Machine-learning estimates, not calculations

compound  functional  remark  ideal work of separation [J/m2]
rhombohedral calcium stannate (10-14) with a cubic iron(110) overlayer  ML-r²SCAN+rVV10  this method failed a lab check: work of separation  2.02
orthorhombic indium(I) bromide (010) with an orthorhombic strontium yttrium oxide (001) overlayer  ML-r²SCAN+rVV10  -  0.65
cubic magnesium sulfide (100) with a hexagonal magnesium diboride (10-10) overlayer  ML-r²SCAN+rVV10  this method failed a lab check: work of separation  1.05
I-42d CuAlS2(101) on P-3m1 Pr2O2Se(01-11)  ML-r²SCAN+rVV10  -  0.73
tin selenide (100) (Pnma) with a rhombohedral RbSmS2(10-14) overlayer  ML-r²SCAN+rVV10  -  0.51
tetragonal chromium dioxide (100) with a cubic terbium arsenide (100) overlayer  ML-r²SCAN+rVV10  -  1.92
P4/mmm NbRu(111) on Pmc21 AlGaN2(100) [wurtzite (11-20)]  ML-r²SCAN+rVV10  this method failed a lab check: work of separation  3.43
hexagonal tantalum disilicide (0001) with an orthorhombic YGe(001) overlayer  ML-r²SCAN+rVV10  -  2.55
trigonal germanium nitride (10-10) with a rhombohedral PdCoO2(01-12) overlayer  ML-r²SCAN+rVV10  this method failed a lab check: work of separation  1.41
tetragonal tantalum dioxide (100) with a cubic holmium monotelluride (100) overlayer  ML-r²SCAN+rVV10  -  1.13
tetragonal CZTS(100) with a hexagonal thallium(10-10) overlayer  ML-r²SCAN+rVV10  this method failed a lab check: work of separation  1.03
Pm-3m BaSnO3(100) on Pn-3m Cu2O(110)  ML-r²SCAN+rVV10  -  1.86